Estimated by a model fitted to DFT

ML-predicted r²SCAN+rVV10 predicts that Pmn21 Cu2ZnSiS4(010) on P63/mmc LiO(10-10) has a W_sep of 0.2 J/m2.

ML-predicted r²SCAN+rVV10 gives the tetragonal Nb3B2 (110)/trigonal Se (10-10) interface (remark: this method failed a lab check: work of separation) a W_sep of 3.9 J/m2.

ML-predicted r²SCAN+rVV10 predicts that the face-centered cubic Au (111)/cubic GaAs (110) interface (remark: this method failed a lab check: work of separation) has a W_sep of 1.2 J/m2.

ML-predicted r²SCAN+rVV10 predicts that the face-centered cubic Pd (110)/tetragonal CuMnAs (001) interface has a W_sep of 3.9 J/m2.

ML-predicted r²SCAN+rVV10 gives P-3m1 BaMg2Bi2(0001) on F-43m ZnTe(111)B a W_sep of 0.7 J/m2.

ML-predicted r²SCAN+rVV10 predicts that the cubic BP (110)/orthorhombic Ag2SiO3 (010) interface has a W_sep of 1.9 J/m2.

ML-predicted r²SCAN+rVV10 gives the B2 TmTl (111)/orthorhombic Ag3Sn (100) interface a W_sep of 1.8 J/m2.

ML-predicted r²SCAN+rVV10 gives the cubic Rb2Se (110)/tetragonal AlInAs2 (100) [zincblende (110)] interface a W_sep of 0.8 J/m2.

ML-predicted r²SCAN+rVV10 predicts that the cubic ScAl3 (110)/chalcopyrite CuAlTe2 (110) interface (remark: this method failed a lab check: work of separation) has a W_sep of 1.5 J/m2.

ML-predicted r²SCAN+rVV10 gives the cubic ZrC (100)/rock-salt NiO (100) interface (remark: this method failed a lab check: work of separation) a W_sep of 1.3 J/m2.

ML-predicted r²SCAN+rVV10 gives I4/mcm CuAl2(110) on Pm-3m Ti3AlN(100) a W_sep of 2.6 J/m2.

ML-predicted r²SCAN+rVV10 predicts that the tetragonal Ba2Nb5O9 (001)/D03 Fe3Si (111) interface has a W_sep of 2.1 J/m2.

ML-predicted r²SCAN+rVV10 gives I-42d CuInS2(110) on Pm-3m LaAlO3(110) a W_sep of 1.3 J/m2.

ML-predicted r²SCAN+rVV10 predicts that the cubic LaRu2 (100)/cubic BaO (100) interface (remark: this method failed a lab check: work of separation) has a W_sep of 1.8 J/m2.

ML-predicted r²SCAN+rVV10 predicts that the body-centered cubic W (110)/monoclinic MgWO4 (010) interface (remark: this method failed a lab check: work of separation) has a W_sep of 1.2 J/m2.

ML-predicted r²SCAN+rVV10 gives the face-centered cubic Pt (111)/NaCl-type NaI (100) interface (remark: this method failed a lab check: work of separation) a W_sep of 0.8 J/m2.